Estimated by a model fitted to DFT

{"formula": "hexagonal SiC", "sg": "P6_3mc", "case": "diffusion of silicon-site sulfur via silicon vacancies, 4H, q = -1", "xc": "ML-HSE", "migration barrier [eV]": 4.69}